Learned estimates of DFT results for real and hypothetical materials (not calculations).

Q: What does ML-HSE06 give for NiSn2O6 [P42/mnm]?
A: The estimated band gap Eg is 1.6 eV.

Q: What does ML-r2SCAN give for AlBaPd(0001) [No. 194]?
A: The work function is 1.8 eV.

Task: estimate the ML-r2SCAN result for LaNi6Sr2Zn9 [No. 191].
Answer: elastic shear modulus 36 GPa

Task: estimate the ML-r2SCAN result for K2Se4SrU [No. 10] (remark: without LO-TO splitting).
Answer: highest phonon wavenumber at q = 0 (without LO–TO splitting) 199 1/cm